A fitted model's guesses for possibly hypothetical materials (not simulated directly):

La4Mg6BN9 in C2/m; ML-r²SCAN; formation energy -1.15 eV/atom
HfPbS4 in P3m1; ML-r2SCAN+rVV10; hole mass 0.91 m_e
amorphous 48.3ZrO2·36.8SiO2·14.9Y2O3; ML-r2SCAN with HSE06's shift (remark: a learned potential made the glass; this method failed a lab check); predicted Tauc gap 5.49 eV
Pb2NaGaI6 in P21/m, (10-2) surface plane; ML-r2SCAN+rVV10; surface energy 0.20 J/m2
SrMg4S5 in C2/m; ML-r²SCAN; static dielectric constant 17.4
Ti6Ru6OsAl in R-3, (10-14) surface; ML-r²SCAN; surface energy 3.11 J/m2
In0.125Ga0.875As/In0.5625Al0.3125Ga0.125As on GaAs(001); ML-HSE06+SOC (remark: this method failed a lab check); electron barrier from the first layer into the second 0.03 eV
Ca2LaNbO6 in P21/c, Nb on Ca's site; ML-HSE (remark: further charges may be stable); transition level above valence band (+1/0) 4.37 eV
ordered Sr0.5Ca1.5Ge0.5Si0.5 in R-3m, (10-11) surface plane; an ML model of the study of adsorption in HSE06+D4 (starting from r2SCAN+rVV10's structures); adsorption energy of O by HSE06+D4 -1.42 eV
amorphous Si60Al35Mo5 oxynitride with 37% N; ML-r2SCAN with HSE06's shift (remark: a learned potential made the glass; this method failed a lab check); predicted Tauc gap 4.31 eV
ML BiOCl in contact with Ru(10-10); ML-r2SCAN+rVV10 with HSE06 band edges (remark: this method failed a lab check); electron barrier -0.29 eV
LiAsO3 in R-3c; ML-r2SCANh; electronic permittivity 3.75
I-42d ZnGeP2(100) on Ia-3 AgSbF6(100); ML-r2SCAN+rVV10 with HSE06 band edges; valence offset (film less substrate) 2.23 eV
In4N3As in P-43m, interchange of one As atom and one N atom, charge: 0; ML-r2SCAN+rVV10; energy to exchange two nearby atoms 2.21 eV
NaCaGe2O8 in P1; ML-r2SCAN and HSE06; static dielectric constant 7.6
SnS in Pnma, substitutional Sb impurity at the Sn site (Sb_Sn); ML-r2SCAN+rVV10 with HSE06 band edges (remark: further charges may be stable); transition level above valence band (+1/0) 1.15 eV
hexagonal BN(0001)/MgB2O4(100) [Fd-3m]; ML-r2SCAN+rVV10 with HSE06 band edges; valence offset (film less substrate) 3.05 eV
HgRh2S4 in Fd-3m; ML-r²SCAN; electronic permittivity by r2SCAN 13.6
Ca2AlGeP in P21/m; ML-HSE06 with spin-orbit coupling; predicted band gap 0.46 eV
LiGeI3 in P212121; ML-r2SCAN+rVV10; shear modulus 8.1 GPa
K2TiSi6O15 in P21; ML-HSE; predicted band gap 5.62 eV
ordered Ag2Te0.5Se2.5 in P-1; ML-r²SCAN; shear modulus 12.0 GPa
La2Ir3AgGe4 in P-4m2; ML-r²SCAN; bulk modulus 139 GPa
P63/mmc NiSb(0001) on F-43m GaAs(110), fit 4; ML-r2SCAN+rVV10 with HSE06 band edges (remark: this method failed a lab check); electron barrier 0.85 eV
Zr3In on ZnO(000-1); ML-r2SCAN with HSE06 band edges (remark: this method failed a lab check); electron barrier -0.13 eV
Yb2Fe3Ni15SnPt18 in P1; ML-r²SCAN; shear modulus 74 GPa
Cd in Al at 800 K; ML-r²SCAN; free energy of segregation to grain boundaries -0.37 eV
MgSi3 in Pm-3m; ML-r²SCAN; predicted band gap 0.00 eV
Cu3Zn2Ga in P3m1, (11-22) surface plane; ML-r²SCAN; work function 4.48 eV
ML Bi2Se3 in contact with Al(111); ML-r2SCAN+rVV10; unrelaxed work of separation 0.49 J/m²
amorphous Sb84Ta16 oxynitride with 9% N; an ML model of a learned potential; density 5.35 g/cm³
Os(0001) on Mg2SiO4(100) (olivine structure); ML-r2SCAN+rVV10 with HSE06 band edges; electron barrier 3.66 eV